ML-DFT (r2SCAN) predicts that Y6RhAu5 (space group Cmmm) has a volume-normalised absorption cross-section of a small spherical particle in water over 700–1350 nm of 7.21 μm²/μm³.
ML-DFT (r2SCAN) predicts that YIn2ZrN4 (space group #10) has a L* value of 53.9.
ML-DFT (r2SCAN) gives the BaAl4O7 (110) surface (space group #15) an estimated Eg(surface) of 3.51 eV.
ML-DFT (r2SCAN) gives Sr3InRhO6 (space group #167) a ΔE(VB1–VB2) of 0.002 eV.
ML-r2SCAN shifted to the HSE06 gap gives Rb3Ca(HfO4)2 (space group P31c) an optical birefringence at 589 nm of 0.31.
ML-r2SCANh predicts that SrPt2H3 (space group P21/m) has a density ρ of 10.3 g/cm^3.
ML-DFT (r2SCAN) predicts that MgNi2O3 (space group #44) has a vibrational free energy at 600 K of -33 meV/atom.
ML-DFT (r2SCAN) gives SrMg3SnN4 (space group #8) an average phonon frequency of 353 cm^-1.
ML-DFT (r2SCAN) gives Y3AuSi3 (space group #12) a bulk modulus of 98 GPa.
ML-r2SCAN shifted to the HSE06 gap predicts that CuAuInAlTe4 (space group #82) has an absorption coefficient at 589 nm from direct transitions of 12.1 per μm.
ML-r2SCAN+SOC predicts that Ge10H10O2 (space group #2) has a r2SCAN Eg w/ SOC of 1.53 eV.
ML-DFT (r2SCAN) predicts that Li2BeGeO4 (space group #121) (evaluated at temperature T = 300 K) has a frequency at 50% cumulative lattice thermal conductivity of 105 cm^-1.